ML estimates (not first-principles results).

According to ML-r2SCAN+U, Co$_8$Br$_7$O$_8$F in Cmm2 has an enthalpy of formation of -0.87 eV/atom.